Estimates from a network trained on simulations for possibly hypothetical materials (not first-principles results):

ML-r2SCAN meta-GGA run on La3Zr3CuPt9Rh8 [R3c, rhombohedral] finished: elastic modulus c33 = 299 GPa
ML-r2SCAN meta-GGA run on TaTi2Be12Cu2Ir [R3m, rhombohedral] finished: elastic modulus c33 = 371 GPa
ML-r2SCAN meta-GGA run on Ti5Cr3Si6Mo [P4/mmm, tetragonal] finished: elastic modulus c33 = 299 GPa
ML-r2SCAN+U run on SnMo3(PO4)6 [P1, triclinic] finished: elastic modulus c33 = 98 GPa
ML-r2SCAN meta-GGA run on UNiAl2 [P4/nmm] finished: elastic modulus c33 = 158 GPa
ML-r2SCAN+rVV10 run on RbZnI2F2 [P21] finished: elastic modulus c33 = 23 GPa
ML-r2SCAN meta-GGA run on TiV5 [C2/m, monoclinic] finished: elastic modulus c33 = 198 GPa
ML-r2SCAN meta-GGA run on Ti2Ni2Cu2InAl [P-4m2, tetragonal] finished: elastic modulus c33 = 201 GPa
ML-r2SCAN meta-GGA run on YCrMo2 [R-3m, rhombohedral] finished: elastic modulus c33 = 188 GPa
ML-r2SCAN meta-GGA run on ScV2TiN4 [P2/m, monoclinic] finished: elastic modulus c33 = 487 GPa
ML-r2SCAN meta-GGA run on Ti2VRh9 [P4/mmm, tetragonal] finished: elastic modulus c33 = 403 GPa
ML-r2SCAN meta-GGA run on NbNi3Ag2 [P4/mmm, tetragonal] finished: elastic modulus c33 = 189 GPa
ML-r2SCAN meta-GGA run on Y5Rh2 [C2/c] finished: elastic modulus c33 = 93 GPa
ML-r2SCAN meta-GGA run on CuGaSnS4 [I-4] finished: elastic modulus c33 = 71 GPa
ML-r2SCAN meta-GGA run on Y2RuAg [Amm2] finished: elastic modulus c33 = 113 GPa
ML-r2SCAN meta-GGA run on MgBe2Te3 [Cmc21] finished: elastic modulus c33 = 97 GPa
ML-r2SCAN+rVV10 run on C12H8O3 [P-1, triclinic] finished: elastic modulus c33 = 27 GPa
ML-r2SCAN meta-GGA run on Ge4In2Al [Cm] finished: elastic modulus c33 = 102 GPa
ML-r2SCAN+rVV10 run on LiBaYSe3 [Cmcm] finished: elastic modulus c33 = 87 GPa
ML-r2SCAN meta-GGA run on LaRhGa2 [Cmcm, orthorhombic] finished: elastic modulus c33 = 108 GPa
ML-r2SCAN meta-GGA run on HfY3Sb2P2 [P3m1] finished: elastic modulus c33 = 147 GPa
ML-r2SCAN meta-GGA run on Cu3NiSe3S [Cm, monoclinic] finished: elastic modulus c33 = 95 GPa
ML-r2SCAN meta-GGA run on LaYPd2 [Amm2, orthorhombic] finished: elastic modulus c33 = 113 GPa
ML-r2SCAN+rVV10 run on Li3TaSe3S [R3m, rhombohedral] finished: elastic modulus c33 = 25 GPa
ML-r2SCAN+rVV10 run on Ta7Sn3Te18Au2 [P2/c] finished: elastic modulus c33 = 68 GPa
ML-r2SCAN+rVV10 and r2SCAN run on MgHgSeS [P3m1, trigonal] finished: elastic modulus c33 = 89 GPa
ML-r2SCAN meta-GGA run on Y2Cu2Zn [P4/mbm, tetragonal] finished: elastic modulus c33 = 94 GPa
ML-r2SCAN+rVV10 run on Ba2ErCl7 [P2_1/c, monoclinic] finished: elastic modulus c33 = 58 GPa
ML-r2SCAN+rVV10 run on VNbN4 [P-6m2] finished: elastic modulus c33 = 547 GPa
ML-r2SCAN meta-GGA run on CePtAlH2 [P6_3/mmc, hexagonal] finished: elastic modulus c33 = 151 GPa
ML-r2SCAN+rVV10 and r2SCAN run on Cd7HgTe8 [Cc] finished: elastic modulus c33 = 67 GPa
ML-r2SCAN meta-GGA run on Ta2Cr6Co3Pt36Rh [P3, trigonal] finished: elastic modulus c33 = 359 GPa